orthorhombic GaVBO4 (Imma) / ML-r²SCAN / bulk modulus: 218 GPa
tetragonal Cu2MgMnTe4 (I-42m) / ML-r2SCAN+rVV10 / bulk modulus: 48 GPa